Estimated by a model fitted to DFT

P6/mmm YB2(10-11) on C2/m Ni3Sn4(001) by estimated r2SCAN+rVV10 -> work of separation W$_{sep}$ 2.3 J/m²
Im-3m Cr(110) on P42/mnm GeO2(110) by estimated r2SCAN+rVV10 (remark: this method failed a lab check: work of separation) -> work of separation W$_{sep}$ 2.5 J/m²
Ti(0001) on TaN(10−11) (ε-TaN structure) by estimated r2SCAN+rVV10 (remark: this method has passed no lab check, and failed one on pairs that react) -> work of separation W$_{sep}$ 4.7 J/m²
Zr$_{5}$Te$_{4}$(110) (I4/m)/SrS(100) (Fm-3m) interface by estimated r2SCAN+rVV10 (remark: this method failed a lab check: work of separation) -> work of separation W$_{sep}$ 0.5 J/m²
C(0001) (P6$_{3}$/mmc)/ZnAs$_{2}$(100) (P2$_{1}$/c) interface by estimated r2SCAN+rVV10 (remark: this method failed a lab check: work of separation) -> work of separation W$_{sep}$ 0.3 J/m²
Ti$_{2}$GaN(0001) (P6$_{3}$/mmc)/SrZn$_{2}$P$_{2}$(0001) (P-3m1) interface by estimated r2SCAN+rVV10 (remark: this method failed a lab check: work of separation) -> work of separation W$_{sep}$ 2.8 J/m²
CuInTe$_{2}$(103) (I-42d)/InAs(110) (F-43m) interface by estimated r2SCAN+rVV10 -> work of separation W$_{sep}$ 0.7 J/m²
CoSi$_{2}$(111) (Fm-3m)/Al(100) (Fm-3m) interface by estimated r2SCAN+rVV10 -> work of separation W$_{sep}$ 2.2 J/m²
TiGa$_{3}$(101) (I4/mmm)/Bi$_{2}$Ir$_{2}$O$_{7}$(111) (Fd-3m) interface by estimated r2SCAN+rVV10 -> work of separation W$_{sep}$ 2.9 J/m²
Ti$_{3}$AlC(110) (Pm-3m)/Ga$_{2}$O$_{3}$(100) (C2/m) interface by estimated r2SCAN+rVV10 (remark: this method failed a lab check: work of separation) -> work of separation W$_{sep}$ 2.6 J/m²
YPd$_{3}$(110) (Pm-3m)/Bi$_{2}$MgO$_{6}$(110) (P4$_{2}$/mnm) interface by estimated r2SCAN+rVV10 (remark: this method failed a lab check: work of separation) -> work of separation W$_{sep}$ 4.6 J/m²
NdB$_{6}$(111) (Pm-3m)/Ti$_{5}$Al$_{2}$C$_{3}$(0001) (R-3m) interface by estimated r2SCAN+rVV10 -> work of separation W$_{sep}$ 3.7 J/m²
Pnma PtSi(101) on P63/mcm Hf5Ge3(10-11) by estimated r2SCAN+rVV10 -> work of separation W$_{sep}$ 3.3 J/m²
Ir(110) (Fm-3m)/Ba$_{2}$Bi$_{2}$O$_{5}$(100) (P2$_{1}$/c) interface by estimated r2SCAN+rVV10 (remark: this method failed a lab check: work of separation) -> work of separation W$_{sep}$ 1.8 J/m²
ScSi(010) (Cmcm)/YSF(0001) (P6$_{3}$/mmc) interface by estimated r2SCAN+rVV10 (remark: this method failed a lab check: work of separation) -> work of separation W$_{sep}$ 1.3 J/m²
Zn(10-10) (P6$_{3}$/mmc)/ZrNi$_{3}$(0001) (P6$_{3}$/mmc) interface by estimated r2SCAN+rVV10 -> work of separation W$_{sep}$ 3.3 J/m²
Pm-3m YbHg(100) on P63mc CdSe(11-20) by estimated r2SCAN+rVV10 (remark: this method failed a lab check: work of separation) -> work of separation W$_{sep}$ 1.9 J/m²
SrVO$_{3}$(110)/Ru(0001) interface by estimated r2SCAN+rVV10 (remark: this method has passed no lab check, and failed one on pairs that react) -> work of separation W$_{sep}$ 1.6 J/m²
4H-structured SiC(10−10)/W(110) interface by estimated r2SCAN+rVV10 (remark: this method failed its lab check) -> work of separation W$_{sep}$ 3.9 J/m²
ZrRu(110) (Pm-3m)/PdS(101) (P4$_{2}$/m) interface by estimated r2SCAN+rVV10 (remark: this method failed a lab check: work of separation) -> work of separation W$_{sep}$ 3.1 J/m²
Pd$_{2}$B(010) (Pnnm)/Nb$_{5}$Si$_{3}$(110) (I4/mcm) interface by estimated r2SCAN+rVV10 -> work of separation W$_{sep}$ 3.8 J/m²
Cu$_{2}$SnTe$_{3}$(010) (Imm2)/KSmS$_{2}$(10-14) (R-3m) interface by estimated r2SCAN+rVV10 (remark: this method failed a lab check: work of separation) -> work of separation W$_{sep}$ 0.4 J/m²
LaRu$_{2}$(111) (Fd-3m)/HfO$_{2}$(111) (Fm-3m) interface by estimated r2SCAN+rVV10 (remark: this method failed a lab check: work of separation) -> work of separation W$_{sep}$ 1.4 J/m²
Pm-3m YMg(100) on P4/mmm Sr2Nb5O9(001) by estimated r2SCAN+rVV10 -> work of separation W$_{sep}$ 2.2 J/m²
SnSe(010) (Cmcm)/MgS(100) (Fm-3m) interface by estimated r2SCAN+rVV10 -> work of separation W$_{sep}$ 0.4 J/m²
Fm-3m La(110) on Ia-3 Lu2O3(110) by estimated r2SCAN+rVV10 (remark: this method failed a lab check: work of separation) -> work of separation W$_{sep}$ 2 J/m²
ZrB$_{2}$(0001) (P6/mmm)/Y$_{2}$BiO$_{2}$(001) (I4/mmm) interface by estimated r2SCAN+rVV10 -> work of separation W$_{sep}$ 3.8 J/m²
P4/mmm MnAl(201) on Fm-3m CaF2(110) by estimated r2SCAN+rVV10 (remark: this method failed a lab check: work of separation) -> work of separation W$_{sep}$ 0.8 J/m²
Zr(0001) (P6$_{3}$/mmc)/HfB$_{2}$(0001) (P6/mmm) interface by estimated r2SCAN+rVV10 -> work of separation W$_{sep}$ 8.1 J/m²
P63/mmc V2AlC(10-10) on I41/amd ScPO4(100) by estimated r2SCAN+rVV10 (remark: this method failed a lab check: work of separation) -> work of separation W$_{sep}$ 0.6 J/m²
Fm-3m Co2FeSi(100) on F-43m SiC(100) by estimated r2SCAN+rVV10 (remark: this method failed a lab check: work of separation) -> work of separation W$_{sep}$ 4.6 J/m²
Ba$_{4}$As$_{2}$O(101) (I4/mmm)/ScAlN$_{2}$(100) (Pmc2$_{1}$) [wurtzite (11-20)] interface by estimated r2SCAN+rVV10 -> work of separation W$_{sep}$ 1.4 J/m²